Formula	Symmetry	System	Theory	Remark	Result
solid solution of osmium in platinum at a temperature of 450 K	-	-	ML-r2SCAN	-	intergranular segregation free energy 0.00 eV
amorphous Ti$_{0.69}$Y$_{0.17}$Ca$_{0.14}$O$_{1.29}$N$_{0.32}$	-	-	ML-r2SCAN	a learned potential made the glass	static dielectric constant ε$_0$ 26.5
cesium (110)/ScPt (110)	-	-	ML-r2SCAN+rVV10	this method failed a lab check	work of separation per unit area 0.71 J/m^2
nickel monoaluminide (110)–indium monoselenide monolayer interface	-	-	ML-r2SCAN+rVV10	-	unrelaxed separation energy per unit area 0.37 J/m^2
orthorhombic Ag$_2$GeTe$_3$ (190) surface	Cmc2$_1$	from the bulk band edges	ML-HSE06	-	ionization potential (IP) 5.27 eV
Cu$_2$CdSnTe$_4$ (101)/potassium auride oxide (110)	-	-	ML-r2SCAN+rVV10 with HSE06 band edges	-	band offset VBM(Cu$_2$CdSnTe$_4$) − VBM(K$_3$AuO) 0.07 eV
Ba2AlSi	Amm2	(010) surface	ML-r2SCAN	-	DFT-r2SCAN H$_2$O adsorption energy -0.75 eV
scandium oxide (110) (bixbyite structure)–hafnium (0001) interface	-	-	ML-r2SCAN+rVV10 with HSE06 band edges	-	Φ$_{Bn}$ 1.19 eV
BaZr0.5Ti0.5O3/BiAl0.25Sc0.75O3 on SrTiO3(001)	-	-	an ML model of a dielectric-dependent hybrid + SOC	this method failed a lab check	band offset CBM(BiAl$_{0.25}$Sc$_{0.75}$O$_3$) − CBM(BaZr$_{0.5}$Ti$_{0.5}$O$_3$) 0.29 eV
Mg2BSbN4	Pmn21	(010) surface, from the bulk band edges	ML-r2SCAN	-	ionization potential (IP) 4.71 eV
Au$_2$Pb on top of Ga$_2$AsSb (110)	-	-	ML-r2SCAN	-	interface energy per unit area 0.34 J/m^2
2L-MnFeTe$_3$	-	-	ML-r2SCAN+rVV10	this method failed a lab check	separation energy per unit area 0.388 J/m^2
tetragonal Sr$_2$GaSnTaON$_2$ (102) surface	P4/nmm	-	ML-r2SCAN	-	electron work function 2.93 eV
amorphous Ga$_{19}$Sn$_{11}$Se$_{70}$ (at.%)	-	-	ML-r2SCAN+rVV10	a learned potential made the glass	mass density 4.77 g/cm3
orthorhombic LaPtIr$_2$O$_6$	Cmmm	-	ML-r2SCAN	-	K$_0$ 217 GPa
divanadium carbide on top of cadmium selenide (000$\bar{1}$)	-	-	ML-r2SCAN	-	interface energy per unit area 1.00 J/m^2
hexagonal ZrTaC$_2$ (10$\bar{1}$2) surface	P6$_3$/mmc	-	ML-r2SCAN	-	electron work function 4.03 eV
amorphous W81As19 oxide	-	-	ML-r2SCAN	a learned potential made the glass	static dielectric constant ε$_0$ 11.4
amorphous Nb59Fe41 oxide	-	-	ML-r2SCAN+rVV10	a learned potential made the glass	mass density 4.57 g/cm3
Fm-3m Na2Se(111) on Fm-3m HfO2(110)	-	-	ML-r2SCAN+rVV10 with HSE06 band edges	-	band offset VBM(Na$_2$Se) − VBM(HfO$_2$) 1.21 eV
orthorhombic Cu$_4$SiS$_4$ (110) surface	P222$_1$	-	ML-r2SCAN	-	ionization potential (IP) 5.03 eV
triclinic K$_{16}$Ti$_{15}$OsS$_{40}$	P1	Si replacing Ti	ML-HSE06	further charges may be stable	E(1+/0) - E$_{VBM}$ 0.26 eV
In0.625Al0.1875Ga0.1875As/In0.5Ga0.5As on AlAs0.375Sb0.625(001)	-	-	ML-HSE06 + SOC	this method failed a lab check	band offset VBM(In$_{0.625}$Al$_{0.1875}$Ga$_{0.1875}$As) − VBM(In$_{0.5}$Ga$_{0.5}$As) -0.14 eV
AuSn on top of AlGaAs$_2$ (001)	-	-	ML-r2SCAN	-	interface energy per unit area 0.70 J/m^2
silver niobate–lanthanum gallate heterointerface on Sr$_{0.5}$Ca$_{0.5}$Zr$_{0.75}$Ti$_{0.25}$O$_3$(001)	-	-	an ML model of a dielectric-dependent hybrid + SOC	this method failed a lab check	band offset VBM(AgNbO$_3$) − VBM(LaGaO$_3$) 0.88 eV
Ta-terminated ditantalum nitride (0001) (ε-Fe2N structure)–ruthenium (0001) interface	-	-	ML-r2SCAN+rVV10	this method failed a lab check	interface separation energy 6.31 J/m^2
orthorhombic Y$_3$ScBi$_2$Ru$_4$Rh$_7$	Imm2	-	ML-r2SCAN	-	shear modulus of elasticity 62 GPa
amorphous Si$_{0.86}$Y$_{0.14}$O$_{1.55}$N$_{0.25}$	-	-	an ML model of a learned potential	-	mass density 2.75 g/cm3
tetragonal Li$_2$TlAsS$_4$ (101) surface	I$\bar{4}$2m	-	ML-r2SCAN	-	E$_{surf}$ 0.25 J/m^2
tetragonal HgZrO$_4$	I4$_1$/a	-	ML-r2SCAN	-	effective hole mass 2.53 mₑ
BaGa(BO3)F2	P63/m	O on F's site	ML-r2SCAN with HSE06 band edges	further charges may be stable	E(0/1−) - E$_{VBM}$ 2.73 eV
monoclinic TlLiWO$_4$	Cc	-	ML-r2SCAN	-	effective hole mass 3.5 mₑ